Compound & Symmetry & Functional & m$_e$* [m0] \\
\hline
Zr$_2$RuPdP$_2$ & I$\bar{4}$2d & ML-r²SCAN & 0.91 \\
CaCdSeCl$_2$ & P2/m & ML-r2SCAN+rVV10 & 0.38 \\
Rb$_2$PdF$_2$Cl$_2$ & Cmmm & ML-r2SCAN+rVV10 & 1.60 \\
SrCaI$_3$F & C2/m & ML-r2SCAN+rVV10 & 0.66 \\